Surrogate-model predictions

| Formula | Space group | Case | Functional | Remark | Result |
|---|---|---|---|---|---|
| beta-Ga2O3 | - | pair made of a substitutional carbon impurity at the oxygen site and an interstitial potassium atom | surrogate HSE | shallow levels aren't counted | transition level below conduction band (+1/-1) 0.87 eV |
| monoclinic HfO2 | P21/c | Fe on Hf's site next to Sr on Hf's site | estimated HSE | shallow levels aren't counted | transition level below conduction band (-1/-2) 3.99 eV |
| monoclinic GaInO4Zn | No. 10 | pair made of a substitutional nitrogen impurity at the oxygen site and a substitutional rhenium impurity at the zinc site, chemically ordered alloy | ML-HSE | shallow levels aren't counted | transition level below conduction band (+3/+2) 1.42 eV |
| sapphire (Al2O3) | - | pair made of a substitutional zinc impurity at the aluminum site and an interstitial nickel atom | ML-predicted HSE | shallow levels aren't counted | transition level below conduction band (+1/0) 4.79 eV |
| α-quartz GeO2 | - | pair made of a substitutional beryllium impurity at the germanium site and a substitutional carbon impurity at the germanium site | ML-HSE | shallow levels aren't counted | transition level below conduction band (+2/+1) 5.31 eV |
| C-type O3Sc2 | - | pair made of a substitutional boron impurity at the scandium site and a substitutional indium impurity at the scandium site | ML-estimated HSE | shallow levels aren't counted | transition level below conduction band (0/-2) 0.56 eV |
| Si | - | pair made of aluminum on a lattice site and copper on a lattice site | surrogate HSE | shallow levels aren't counted | transition level below conduction band (0/-1) 0.66 eV |
| bixbyite In2O3 | No. 206 | pair made of an interstitial fluorine atom and an interstitial nitrogen atom | estimated HSE | shallow levels aren't counted | transition level below conduction band (+2/+1) 1.79 eV |
| h-BN | - | pair made of a substitutional carbon impurity at the boron site and a substitutional tungsten impurity at the boron site | ML-HSE | shallow levels aren't counted | transition level below conduction band (+1/0) 2.1 eV |
| TeZn | - | pair made of a substitutional carbon impurity at the zinc site and an interstitial lithium atom | ML-HSE | shallow levels aren't counted | transition level below conduction band (+1/-1) 0.8 eV |
| cubic C | No. 227 | pair made of magnesium on a lattice site and molybdenum on a lattice site | estimated HSE | shallow levels aren't counted | transition level below conduction band (+1/0) 2.99 eV |
| monoclinic O2Zr | No. 14 | pair made of a substitutional gallium impurity at the zirconium site and a substitutional phosphorus impurity at the oxygen site | ML-estimated HSE | shallow levels aren't counted | transition level below conduction band (+6/+4) 3.91 eV |
| tungstenite (S2W) | No. 194 | pair made of a substitutional calcium impurity at the tungsten site and a substitutional strontium impurity at the tungsten site | ML-HSE | shallow levels aren't counted | transition level below conduction band (-1/-2) 0.63 eV |
| GaN | - | pair made of an interstitial hydrogen atom and an interstitial lithium atom | ML-HSE | shallow levels aren't counted | transition level below conduction band (+2/0) 0.99 eV |
| InP | - | pair made of a substitutional gallium impurity at the phosphorus site and a substitutional silicon impurity at the indium site | estimated HSE | shallow levels aren't counted | transition level below conduction band (+2/+1) 1.19 eV |
| zinc-blende ZnS | F-43m | Mo on Zn's site next to Te on S's site | ML-predicted HSE | shallow levels aren't counted | transition level below conduction band (0/-1) 0.28 eV |